Estimates, from a fitted model

# ML-estimated thermal conductivity k [W/(m K)]; ML-estimated shear modulus [gigapascals]; ML-estimated energy of formation [eV/atom]; ML-estimated characteristic Debye temperature [kelvin]; ML-estimated bulk modulus [gigapascals]
NdAgGe (neodymium silver germanide): 1.95 48.5 -0.69 290 84
GaZn6Sb5 (gallium zinc antimonide): 2.95 27.5 -0.14 240 53
LaSbTe0.01Se1.99O: 1.41 25.4 -1.78 210 55
Tl3AsTe3: 0.374 5.7 -0.22 98 18.0
Ba2TaO5 (barium tantalum oxide): 1.76 36.4 -3.22 290 81
Bi2Rb3I6Cl3: 0.236 6.9 -1.15 120 13.6
Bi2Os2O7 (bismuth osmium oxide): 4.03 80 -1.20 360 187
Rb2CdSnSe4 (rubidium cadmium tin selenide): 0.73 11.1 -0.95 160 19.2